Properties predicted by machine learning for possibly hypothetical materials:

We ran ML-r2SCAN+rVV10 on a-Se0.39Te0.32W0.29 (remark: a learned potential made the glass) and found that its formation energy is -0.27 eV atom⁻¹. When amorphous Hf10Te61Se29 is calculated with ML-r2SCAN+rVV10 (remark: a learned potential made the glass), the formation energy is -0.16 eV atom⁻¹.